Values estimated by a neural network for possibly hypothetical materials:

Calculations on YZnPt6 [P4/mmm] with ML-DFT (r2SCAN) yield a compression modulus of 207 GPa.
With ML-DFT (r2SCAN), we obtain for Ag2SiS3 [Cc] an average linear thermal expansivity at T = 300 K of 9.9 ×10⁻⁶ K⁻¹.
With ML-DFT (r2SCAN), we obtain for amorphous 66.7SiO2-33.3Y2O3 (mol%) (remark: a learned potential made the glass) a ΔE_form of -3.38 eV atom⁻¹.
Calculations on an amorphous SiO2–HfO2 dielectric stack incorporating an interlayer of germanium oxide with ML-DFT (r2SCAN) (remark: a learned potential made the glass; this method failed a lab check; the HfO2 is largely crystalline) yield a shift in threshold voltage of -0.060 V.
Calculations on antimony(0001)/Si-terminated FeSi-type cobalt monosilicide (111) with ML-r²SCAN+rVV10 (remark: this method failed a lab check) yield an ideal work of separation (W_sep) of 1.34 J m-2.
With ML-DFT (r2SCAN), we obtain for Nb3ZnCrP3 [Pmmm] an ωp of 2.66 eV.
Calculations on SrMgAu2I2O4 [P1] with ML-hybrid DFT (HSE06) yield a predicted E_gap of 1.81 eV.
Calculations on Si0.09375Ge0.90625/Si0.1875Ge0.78125Sn0.03125 on Si0.59Ge0.41(001) with ML-HSE06 + SOC (remark: this method failed a lab check) yield a VBM of the first layer relative to the second layer of 0.03 eV.
Calculations on a CaxPb1−xHfO3 (x = 0.5)/BaxPb1−xHfO3 (x = 0.5) heterostructure on a (001) Ba0.5Sr0.5ZrO3 substrate with an ML model of a dielectric-dependent hybrid + SOC (remark: this method failed a lab check) yield a CBM of the second layer relative to the first layer of -0.55 eV.
Calculations on amorphous Ga2Zr2O7 on 4H-SiC with ML-r²SCAN with hybrid band edges (remark: a learned potential made the glass; this method failed a lab check) yield a CBO (insulator relative to the semiconductor) of 0.22 eV.
With ML-hybrid DFT (HSE06), we obtain for K2OsSeO6 [R3] a predicted E_gap of 1.91 eV.
Calculations on the (20-1) surface of La3Ga4Si2 [C2/m] with an ML model of the study of adsorption in HSE06+D4 (starting from r²SCAN's structures) yield a N adsorption energy (HSE06+D4) of -1.04 eV.